Estimates for ideal, clean interfaces

formula  method  remark  work of separation (WoS) [J m-2]
TiAlN2(001) (P4/mmm) [rock salt (100)]/TlBiS2(0001) (R-3m) junction  surrogate r²SCAN+rVV10  this method failed a lab check: work of separation  0.56